Values estimated by a neural network

compound & space group & theory & remark & result \\
\hline
amorphous SiMgO$_x$N$_y$ (Si:Mg = 75:25, O:N = 70:30) & - & ML-r²SCAN with HSE06's shift & a learned potential made the glass; this method failed a lab check & predicted Tauc gap 5.45 eV \\
monoclinic Zr$_2$RuGe$_3$(011) slab & Cm & ML-DFT-r2SCAN & - & surface formation energy 1.31 J m⁻² \\
As6HgSiZn2 & R3m, rhombohedral & ML-r²SCAN+D4 & - & modulus of rigidity 27.1 GPa \\
B impurity in Ru at T = 500 K & - & ML-DFT-r2SCAN & - & ΔG$_{seg}$ at grain boundaries -1.69 eV \\